Output of a DFT surrogate for real and hypothetical materials

compound; symmetry; case; functional; surface energy per unit area [J/m2]
tetragonal tantalum digermanide; I4/mmm; (114) surface; ML-DFT-PBEsol; 1.8
cubic CaPdSn; F-43m; (111) surface; ML-r2SCAN+rVV10; 0.9
rhombohedral strontium zirconium oxide; R-3; (20-25) surface; ML-r2SCAN+rVV10; 1.2
triclinic K9MgTl3CuTeF13; P-1; (3-10) surface; ML-DFT-r2SCAN; 0.2
hexagonal Sc3Mg3PdAu2; P-62m; (10-11) surface; ML-DFT-r2SCAN; 1.2
orthorhombic Si3RuO8; Immm; (010) surface; ML-DFT-r2SCAN; 1.2
orthorhombic Na5WSbS8; Pnc2; (010) surface; ML-r2SCAN+rVV10; 0.3
rhombohedral Sc2GeTe; R-3m; (10-14) surface; ML-r2SCAN+rVV10; 0.8
TaSr3N2; Imma; (121) surface; ML-r2SCAN+rVV10; 0.6
cubic ScIn4N5; F-43m; (331) surface; ML-DFT-r2SCAN; 1.7
La3Si2IrC2; Cmm2; (001) surface; ML-DFT-r2SCAN; 1.1
orthorhombic Ta5Hf2Cu2As2; Cmmm; (131) surface; ML-DFT-r2SCAN; 2.1
trigonal TaBeBN; P-3m1; (01-13) surface; ML-DFT-r2SCAN; 1.7
orthorhombic Cs2ZnTe2; Ibam; (010) surface; ML-r2SCAN+rVV10; 0.2
Cs3YC13; P-6m2; (11-20) surface; ML-r2SCAN+rVV10; 0.7
orthorhombic BaAuSF; Immm; (010) surface; ML-DFT-r2SCAN; 0.4
orthorhombic Y2WIr11Sn2B2; Pmm2; (010) surface; ML-DFT-r2SCAN; 2.1
triclinic P2Te3O11; P-1; (01-1) surface; ML-r2SCAN+rVV10; 0.5
tetragonal MgGeSb2; I-42d; (103) surface; ML-DFT-PBEsol; 0.6
La4RuGa3; Pmm2; (001) surface; ML-DFT-r2SCAN; 0.6
rhombohedral Dy2Ru12Ga5; R-3m; (01-12) surface; ML-DFT-r2SCAN; 1.9
monoclinic MnGa7Al24N32; Cm; (001) surface; ML-DFT-r2SCAN; 2.2
Ga2SrHgBi2; Pmc21; (120) surface; ML-DFT-r2SCAN; 0.4
hexagonal Ni2Ti3O8; P63mc; (21-30) surface; ML-r2SCAN+U; 1.1